Estimates, from a fitted model

Columns: ML-estimated Debye temperature Θ_D [kelvins]; ML-estimated heat conductivity [W/(m K)]; ML-estimated modulus of elasticity [GPa]; ML-estimated fusion temperature [K]; ML-estimated bulk modulus K [GPa]
Hf₂SRb: 210 10.1 84 1800 63
InCo₂Sn: 310 18.1 153 1300 133
Ba₃Ta₂Cd₀.₇₉Ni₀.₂₁O₉: 370 2.17 181 2100 139
W₅PB₂: 410 22.5 398 2600 333
Sr2Mn3P2O2: 310 2.89 119 1600 70
Y₀.₂₅Tb₀.₇₅SbPt: 260 2.34 137 1900 118
TbGdErTmHfNi5: 230 14.1 98 1400 91
PdTi₀.₁₂Bi₀.₈₈: 170 8.6 70 960 96
Mn2Sb0.9Ge0.1: 250 3.25 73 1200 60
RbMnH₃: 290 3.23 41.5 820 24.7
ZrReGe: 370 9.0 282 2400 198
Rb₅SiP₃: 170 0.84 21.6 980 19.7
YC₅.₈₂Si₀.₁₈: 520 34.1 222 2100 137
FePRhO₀.₉₄F₀.₀₆: 410 4.69 204 1500 189
LiGe2O4: 470 6.0 112 1400 92
CaRu₂: 290 17.6 127 1700 146
P₂S₇F₂: 200 2.03 16.3 440 10.8
SrAgN (P63mc): 270 2.64 91 1300 69
Hf₀.₇₈Ta₀.₂₂ (P6₃/mmc): 160 14.6 99 2100 110
In₆ReO₁₂ (R-3): 410 3.20 173 1700 178
NdNiPO (P4/nmm): 310 5.3 129 1700 115
TaPtGe: 250 5.6 156 1700 207
Nd₂Fe₃Si₂Ni₂Ge₄: 380 5.8 179 1400 128
Ba0.27Sr0.73Pb3 (P63/mmc): 130 12.4 45.4 970 35.7